formula, space group, case, functional, remark, result
Zr₃Ge (zirconium germanide), P4₂/n, (210) surface, ML-r²SCAN, -, work function 3.63 eV
ZnTi₃N₂ (zinc titanium nitride), Amm2, "neutral nitrogen vacancy, in the nitrogen-rich limit", ML-PBEsol, -, formation energy E_f 4.10 eV
Al₀.₁₈₇₅Ga₀.₈₁₂₅As₀.₄₃₇₅P₀.₅₆₂₅/AlAs₁₋ₓPₓ (x = 0.75) heterojunction (substrate: GaAs(001)), -, -, ML-HSE06 with spin–orbit coupling, this method failed a lab check, Ev(Al₀.₁₈₇₅Ga₀.₈₁₂₅As₀.₄₃₇₅P₀.₅₆₂₅) - Ev(AlAs₀.₂₅P₀.₇₅) 0.54 eV
melt-quenched amorphous La₀.₆₁Si₀.₃₅Ti₀.₀₄O₁.₁₇₁N₀.₃₅, -, -, ML-r²SCAN, a learned potential made the glass, ΔE_form -2.96 eV per atom
Ni₂V₂O₇ (nickel vanadium oxide), C2/m, "(110) surface, from the bulk band edges", ML-HSE06, -, ionization energy 8.39 eV
Fe3B, Pnma, (101) surface, ML-r²SCAN, -, work function 4.20 eV
LiZn₂AlS₄ (lithium zinc aluminum sulfide), Pmn2₁, "Znᵢ diffusion, ion charge: 1, path: the easiest", ML-HSE06 on a learned potential's paths, -, migration energy ΔEm 0.59 eV
Ru(0001)/Y₂O₃(110), -, -, ML-r2SCAN+rVV10 with HSE06 band edges, -, n-type Schottky barrier 2.41 eV
(211) γ-N surface, -, -, ML-r2SCAN+rVV10, -, surface energy σ 0.07 J/m²
melt-quenched amorphous 30.7La₂O₃-24.8HfO₂-22.2SiO₂-22.2ZrO₂ (mol%), -, -, ML-r2SCAN+rVV10, a learned potential made the glass, elastic modulus 96 GPa
(100) intermetallic Ti₂AgGa₄Al surface, P4/mmm, -, ML-r²SCAN, -, work function 4.35 eV
FrCa₃Al₄O₁₂ (francium calcium aluminum oxide), C2/m, -, ML-r²SCAN, -, formation energy from the elements -2.76 eV per atom
FrLiGa2Se2Br4, P1, (001) surface, ML-r²SCAN, -, surface energy σ 0.14 J/m²
(010) In₃Sc₃Sb₂Se₁₂ surface, Pbcm, from the bulk band edges, ML-HSE06, -, ionization energy 5.81 eV
InₓGa₁₋ₓAs (x = 0.125)/AlₓGa₁₋ₓP (x = 0.75) heterojunction (substrate: InP(110)), -, -, ML-HSE06 with spin–orbit coupling, this method failed a lab check, Ec(Al₀.₇₅Ga₀.₂₅P) - Ec(In₀.₁₂₅Ga₀.₈₇₅As) 0.37 eV
(101̄0) Gd₃UO₉B surface, P6₃, -, ML-r²SCAN, -, surface energy σ 1.07 J/m²
(101̄1) WPb₂BaRb₂O₉ surface, P3̄m1, -, ML-r²SCAN, -, surface energy σ 0.76 J/m²
melt-quenched amorphous 46.6B₂O₃-25.9Y₂O₃-27.6SiO₂ (mol%), -, -, ML-r2SCAN with HSE06's shift, a learned potential made the glass; this method failed a lab check, predicted Tauc gap 6.67 eV
PtBi2 on 4H-SiC(0001), -, -, ML-r²SCAN, -, interfacial energy per unit area (γ_int) 1.34 J/m²
amorphous Ge24Ga21As4Se51, -, -, ML-r²SCAN, a learned potential made the glass, static dielectric constant 15.8
BaSr2CdSb2O, I4mm, -, ML-r2SCAN+rVV10, -, predicted band-gap energy 0.68 eV
RbNiAsO4, R-3, -, ML-r2SCAN+U and HSE06, -, static relative permittivity 6.53
SrPtSb (strontium platinum antimonide), P6̄m2, -, ML-r2SCAN+rVV10, without LO-TO splitting, highest optical phonon frequency at Γ 184 1/cm
V₆Ni₅O₁₅ (vanadium nickel oxide), P2₁, -, ML-r2SCAN+U, -, effective mass of holes 12.3 m₀
PbCoBiO₅ (lead cobalt bismuth oxide), P2/m, -, ML-r2SCAN+U and HSE06, -, high-frequency dielectric constant 6.21
intermetallic CaAl₂, Fd3̄m, -, ML-PBEsol, -, ρ(300 K) 10.5 μΩ-cm
melt-quenched amorphous 46.3Al₂O₃-31.3BaO-19.4SiO₂-3B₂O₃ (mol%), -, -, ML-r²SCAN, a learned potential made the glass, static dielectric constant 8.8
film of trigonal SrMg₂As₂(0001) on rhombohedral KErTe₂(0001), -, -, ML-r2SCAN+rVV10 with HSE06 band edges, 4f levels left out, Ev(SrMg₂As₂) - Ev(KErTe₂) -0.96 eV
amorphous Si87Mg13 oxide, -, -, ML-HSE06, a learned potential made the glass, predicted E_gap (incl. tail states) 5.82 eV
BaSrZr4Bi2As5, P6/mmm, -, ML-r2SCAN+rVV10, -, predicted band-gap energy 0.00 eV
CoAs₃O₉, Pccn, -, ML-r2SCAN+U, -, predicted band-gap energy 1.84 eV
ZnHfN₂ (zinc hafnium nitride), Pna2₁, -, ML-r2SCAN+rVV10, -, formation energy from the elements -1.19 eV per atom